These calculated values have been blurred a little, so none is exact.

Applied to C in place of N at the interface of Al0.25Ga0.75N on GaN(0001) (2.85×10¹⁴ per cm²), approximate DFT-r2SCAN gives the segregation energy (from the interior of GaN) as about 0.06 eV.
Within approximate DFT-HSE06, the metastable transition level above valence band (+1/0) for Si on Ga's site next to interstitial H in wurtzite GaN (P63mc) comes to 1.40 eV.
We consider the MoxW1−xTe2 (x = 0.25)/PtTeSe vdW heterojunction (remark: this method failed a lab check: barrier for holes), for which the approximate r2SCAN+rVV10 with HSE06 band edges hole barrier from the lower sheet into the upper is about -0.1 eV.
The approximate DFT-HSE06 result for the transition level above valence band (-1/-2) of the Na-Ag pair (Na_{Zn}–Ag_{Zn}) in zinc-blende ZnS (F-43m, No. 216) is 2.0 eV.
The segregation energy (from the interior of Al0.25Ga0.75As) that approximate DFT-r2SCAN assigns to interfacial In occupying Al or Ga lattice sites in the Al0.25Ga0.75As/GaAs(001) heterostructure (sheet concentration of 1.56×10¹⁴ atoms/cm²) is 0.03 eV.
Here the valence offset (film less substrate) for P42/mnm SnO2(110) on Fm-3m CdO(100) is given by approximate r2SCAN+rVV10 with HSE06 band edges as -0.54 eV.
The approximate DFT-r2SCAN data give the energy relative to the main interface site (in place of Ge, in the third atomic layer of Ge) for Zn in place of Ge at the interface of GaAs on Ge(001) (1.55×10¹⁴ per cm²) as about 0.8 eV.
We report the approximate PBE0 binding energy (positive if they attract) (Sr_Hf(0) + Zr_Hf(0) → Sr_Hf–Zr_Hf(0)) for the Zr-Sr pair (Zr_{Hf}–Sr_{Hf}) in ferroelectric orthorhombic hafnia as 0.08 eV.
With approximate r2SCAN+rVV10 with HSE06 band edges, the electron barrier from the lower sheet into the upper for the germanium monosulfide/indium monoselenide vdW heterojunction is 0.41 eV.
Question: For germanium contacted by amorphous Ti0.50Ge0.50 (sample 1) with Se in place of Ge at site 1 of plane 4 (4 neighboring Ge atoms), what is the shift of the electron barrier in approximate r2SCAN (VASP, relaxed)? Answer: about -0.68 eV.
When BiOI on GeI2 is treated with approximate r2SCAN+rVV10 with HSE06 band edges, the electron barrier from the lower sheet into the upper is about -1.3 eV.
Turning to the vacancy-Zn pair (V_{N}–Zn_{Al}) in aluminum nitride, the approximate DFT-r2SCAN transition level above valence band (-1/-2) amounts to 4.74 eV.
Within approximate DFT-r2SCAN, the unrelaxed work of separation for crystalline TiW on amorphous Al2O3 (remark: a learned potential made the glass) comes to about 3.47 J/m².
